Estimates for ideal, clean interfaces

[ML-predicted r2SCAN+rVV10] Fd-3m YNi2(111) on P4/mmm PdHg(101): work of separation = 2.8 J/m²
[ML-predicted r2SCAN+rVV10] Pm-3m Pd3Sn (111) on top of P-3m1 Ba5Nb4O15 (0001) (remark: this method failed a lab check: work of separation): work of separation = 0.8 J/m²
[ML-predicted r2SCAN+rVV10] Fm-3m TiN (100) on top of R-3m KPrTe2 (10-14) (remark: this method failed a lab check: work of separation): work of separation = 0.6 J/m²
[ML-predicted r2SCAN+rVV10] Pd (111)–rock salt-type TaN (110) interface (remark: this method has passed no lab check, and failed one on pairs that react): work of separation = 4.4 J/m²
[ML-predicted r2SCAN+rVV10] P42/mnm IrO2 (110) on top of P63/mmc Zr (10-10): work of separation = 6.3 J/m²
[ML-predicted r2SCAN+rVV10] Mg (0001)–baddeleyite-type HfO2 (001) interface (remark: this method failed a lab check: a work of adhesion's change between two substrates): work of separation = 1.1 J/m²
[ML-predicted r2SCAN+rVV10] P-6m2 WN (10-10) on top of P63/mmc SrCuAs (10-10) (remark: this method failed a lab check: work of separation): work of separation = 1 J/m²
[ML-predicted r2SCAN+rVV10] Fm-3m ThN (100) on top of Pm-3m Na3OCl (100) (remark: this method failed a lab check: work of separation): work of separation = 1.6 J/m²
[ML-predicted r2SCAN+rVV10] P4/n SrBr2 (100) on top of P63/mmc YCuO2 (10-10): work of separation = 1.1 J/m²
[ML-predicted r2SCAN+rVV10] P63/mmc Ho (10-11) on top of P6/mmm YSi2 (11-20): work of separation = 2.5 J/m²
[ML-predicted r2SCAN+rVV10] P63/mmc C(0001) on Pm-3m VTc(110): work of separation = 1 J/m²
[ML-predicted r2SCAN+rVV10] I4/mcm W5Si3(100) on I4/mcm Ta2Si(101): work of separation = 3.7 J/m²
[ML-predicted r2SCAN+rVV10] P63/mmc Re(10-10) on R-3m Sr3V2O8(01-12) (remark: this method failed a lab check: work of separation): work of separation = 1 J/m²
[ML-predicted r2SCAN+rVV10] Im-3m Nb (110) on top of Pnma IrGe (001): work of separation = 4.1 J/m²
[ML-predicted r2SCAN+rVV10] Pm-3m MgPd(100) on F-43m CdSe(100) (remark: this method failed a lab check: work of separation): work of separation = 1.7 J/m²
[ML-predicted r2SCAN+rVV10] Im-3m Fe (110) on top of P63/mmc Ru (0001): work of separation = 5.5 J/m²
[ML-predicted r2SCAN+rVV10] Cmcm HfGe2 (010) on top of P-421c Pd4Se (110): work of separation = 3.8 J/m²
[ML-predicted r2SCAN+rVV10] Pm-3m YAg (100) on top of I4/mmm VNi3 (001): work of separation = 4 J/m²
[ML-predicted r2SCAN+rVV10] P-43m Cu3VS4(110) on P-4m2 Si3Ge(112) [diamond structure (110)]: work of separation = 1.3 J/m²
[ML-predicted r2SCAN+rVV10] Pm-3m LaSn3 (110) on top of I-42d AgGaTe2 (101) (remark: this method failed a lab check: work of separation): work of separation = 1 J/m²
[ML-predicted r2SCAN+rVV10] Ca (111)–Ca-terminated CaSnO3 (010) interface (remark: this method failed a lab check: a work of adhesion's change between two substrates): work of separation = 1.3 J/m²
[ML-predicted r2SCAN+rVV10] Fm-3m ScB12 (110) on top of R-3m Ca2AsI (10-14) (remark: this method failed a lab check: work of separation): work of separation = 1.5 J/m²
[ML-predicted r2SCAN+rVV10] Cmcm Fe3Al2Si4 (001) on top of I41/amd Mg2NF (101) (remark: this method failed a lab check: work of separation): work of separation = 1.5 J/m²
[ML-predicted r2SCAN+rVV10] Pm-3m LaZn (110) on top of P63/mmc AuSn (0001): work of separation = 2.5 J/m²
[ML-predicted r2SCAN+rVV10] R-3m PtCoO2 (01-12) on top of P-3m1 CaMg2N2 (10-11) (remark: this method failed a lab check: work of separation): work of separation = 1.2 J/m²
[ML-predicted r2SCAN+rVV10] Pm-3m TbHg (110) on top of P2/c InTaO4 (010) (remark: this method failed a lab check: work of separation): work of separation = 2.4 J/m²
[ML-predicted r2SCAN+rVV10] Cmcm LaRh (010) on top of Pm-3m BaSnO3 (100) (remark: this method failed a lab check: work of separation): work of separation = 3.4 J/m²
[ML-predicted r2SCAN+rVV10] F-43m SiC (100) on top of F-43m ScPtSb (110): work of separation = 3.7 J/m²
[ML-predicted r2SCAN+rVV10] Pm-3n W (111) on top of R-3m KYS2 (0001) (remark: this method failed a lab check: work of separation): work of separation = 0.4 J/m²
[ML-predicted r2SCAN+rVV10] Pnma Ni3B (001) on top of Cmcm ZrGe2 (010): work of separation = 3.9 J/m²
[ML-predicted r2SCAN+rVV10] Ce (001)–MgB2 (10−11) interface (remark: this method has passed no lab check, and failed one on pairs that react): work of separation = 2.7 J/m²
[ML-predicted r2SCAN+rVV10] R-3m MoB2 (10-11) on top of Fm-3m YSe (100): work of separation = 2.5 J/m²